Output of a DFT surrogate for materials that may not exist (not simulated directly)

crystal & space group & method & energy separation between the two lowest conduction bands [eV] \\
\hline
La$_2$O$_6$RhY & Cc, #9 & ML-r2SCAN+rVV10 & 0.05 \\
SnGeTe2 & Pmc21 & ML-r2SCAN+rVV10 & 0.24 \\
C$_8$H$_{10}$SrN$_2$O$_7$ & C2/c, #15 & ML-r2SCAN+rVV10 & 0.01 \\
Pb2ZrTiO6 & Cm & ML-r2SCAN meta-GGA & 0.24 \\
Rb2Ag2ZrTe4 & C222 & ML-r2SCAN+rVV10 & 0.43 \\
Cl$_{12}$Cs$_4$SbY & P4/mmm, #123 & ML-r2SCAN+rVV10 & 3.46 \\
C$_8$H$_{20}$Br$_4$N$_2$O$_2$Pb & C2/c, #15 & ML-r2SCAN+rVV10 & 0.09 \\
Sr2Si & Fm-3m & ML-r2SCAN meta-GGA & 1.53 \\
F$_7$Nb$_3$Te & P6$_3$mc, #186 & ML-r2SCAN+rVV10 & 0.06 \\
AgI$_6$KSn$_2$ & P1, #1 & ML-r2SCAN+rVV10 & 0.23 \\
KCdBr2F & P1 & ML-r2SCAN+rVV10 & 2.08 \\
Se8H8TiO9Pr & P-1 & ML-r2SCAN+rVV10 & 0.21 \\
C$_4$Ca$_3$O$_{12}$Sr & R32, #155 & ML-r2SCAN meta-GGA & 0.20 \\
O$_{72}$SbTa$_{15}$Zn$_{32}$ & P3, #143 & ML-r2SCAN meta-GGA & 0.45 \\
As$_6$In$_2$O$_{17}$ & Cm, #8 & ML-r2SCAN+rVV10 & 1.38 \\
AgBCl$_4$ & P$\bar{4}$2c, #112 & ML-r2SCAN+rVV10 & 1.01 \\
RbScGeTe3 & P21/m & ML-r2SCAN+rVV10 & 0.27 \\
B$_{18}$H$_{28}$O$_2$Ta$_2$ & P2$_1$, #4 & ML-r2SCAN+rVV10 & 0.03 \\
O$_2$Se$_2$SiSr$_2$ & P2$_1$/m, #11 & ML-r2SCAN+rVV10 & 0.44 \\
MoNa$_4$O$_5$ & P$\bar{1}$, #2 & ML-r2SCAN meta-GGA & 0.03 \\
O$_3$SZn$_4$ & P$\bar{4}$3m, #215 & ML-r2SCAN meta-GGA & 3.61 \\
H$_4$O$_4$V$_2$ & P2$_1$/c, #14 & ML-r2SCAN+rVV10 & 0.02 \\
AsAuFH$_{13}$Se$_{18}$ & P$\bar{1}$, #2 & ML-r2SCAN+rVV10 & 0.14 \\
BaGe$_2$O$_6$Pb & Cmcm, #63 & ML-r2SCAN meta-GGA & 0.58 \\
Nd$_2$O$_4$ & C2/m, #12 & ML-r2SCAN meta-GGA & 0.82 \\
Bi$_5$O$_{40}$Sc$_9$Sr$_{10}$Y$_6$ & C2, #5 & ML-r2SCAN meta-GGA & 0.19 \\
NaGaCl4 & Pnma & ML-r2SCAN+rVV10 & 0.28 \\
Br$_{15}$CaCs$_5$SSn$_2$ & Pc, #7 & ML-r2SCAN+rVV10 & 0.73 \\
Ga$_2$N$_4$Ra$_3$ & Pnna, #52 & ML-r2SCAN meta-GGA & 0.51 \\
AlLiPbSe$_3$ & P2$_1$/m, #11 & ML-r2SCAN+rVV10 & 0.31 \\
B$_{13}$Cl$_6$H$_{14}$Se$_3$ & P$\bar{1}$, #2 & ML-r2SCAN+rVV10 & 0.08 \\
KAcSnS4 & P21/m & ML-r2SCAN+rVV10 & 0.38 \\